Machine-learning estimates, not calculations

ML-HSE06 gives a nearest-neighbor pair of a missing hafnium atom and a hafnium vacancy in monoclinic HfO2 a pair binding energy at total charge 0 of 1.13 eV.
ML-predicted HSE06 gives the Be_Zr-Mn_Zr pair in monoclinic ZrO2 [P21/c] (remark: shallow levels aren't counted) a thermodynamic -1/-2 level above the valence band of 1.81 eV.
ML-HSE06 gives the N_i defect and one Cl atom in place of a host C atom on neighbouring sites in 4H-SiC [P63mc] (remark: shallow levels aren't counted) a location of ε(-1/-2) above the valence band edge of 3.13 eV.
ML-predicted HSE06 predicts that a nearest-neighbor pair of a F_i interstitial and S at a N site in hexagonal GaN (remark: shallow levels aren't counted) has a position of the +2/0 level above the VBM of 0.26 eV.